Within ML-r2SCAN+rVV10, Be₄TeY₃ (Cm, No. 8) is found to have a ΔEf of -0.40 eV atom⁻¹.
Ba migration by the vacancy mechanism in Ba2TiO4 (P21/c) (charge: 2, path: the easiest) was studied in ML-r2SCAN on a learned potential's paths, where its migration energy ΔEm equals 1.61 eV.
K₃Y₂ScS₆ (C2, No. 5) (temperature: 300) was studied in ML-r2SCAN+rVV10, where its Tr(κL)/3 of the isotopically pure material at 300 K (BTE, r2SCAN functional) equals 3.4 W/(m·K).
glassy TaTiSiOx (Ta:Ti:Si = 40:32:28) was studied in ML-r²SCAN (remark: a learned potential made the glass), where its total dielectric constant (electronic + ionic) equals 14.0.
Within ML-r2SCAN+rVV10, C₁₂H₁₉VO₄ (P2₁, No. 4) is found to have a me* of 24.7 m₀.
Within ML-r2SCAN with HSE06's shift, amorphous Hf29Al28La26Zr17 oxide (remark: a learned potential made the glass; this method failed a lab check) is found to have an estimated Tauc-plot optical bandgap of 5.50 eV.
an Er₅Si₃/Si(111) Schottky contact, with interfacial Se was studied in ML-r2SCAN with HSE06 band edges (remark: this method failed a lab check; 4f levels left out), where its n-SBH equals 0.32 eV.
A sodium substitutional on strontium in Sr₂In₂O₅ (Ima2, No. 46) (growth conditions most conducive to defect formation) was studied in ML-r2SCAN with HSE06 band edges (remark: further charges may be stable), where its E_form (EF at midgap) equals 0.76 eV.